Machine-learning estimates for possibly hypothetical materials

Au4Mo (space group I4/m) / ML-r2SCAN meta-GGA / Θ_D 190 K
Fe2ScSiTe2 (space group P-4m2) / ML-r²SCAN+rVV10 / longitudinal wave velocity 4.17 km/s
InMgPdSc (space group Pmmm) / ML-r2SCAN meta-GGA / Im ε_inter at ħω = 0.5 eV 53
hexagonal Ti2AlN (0001) deposited on tetragonal Ba4Sb2O (101) / ML-r²SCAN+rVV10 / potential step due to the interface dipole 3.46 eV
Ir2Th (space group P6_3/mmc) / ML-r2SCAN meta-GGA / longitudinal wave velocity 3.94 km/s
AsCsO6W (space group Ima2) / ML-r²SCAN shifted to the HSE06 gap / predicted excess of the optical onset over the energy gap 0.371 eV
AlBi3Se6 (space group Cmc2_1) / ML-r²SCAN and r²SCAN+rVV10 / ionic permittivity 47
Ca2IrO4 (space group I4_1/acd) / ML-r2SCAN meta-GGA / ρ_0λ product 37.2 ×10⁻¹⁶ Ω m²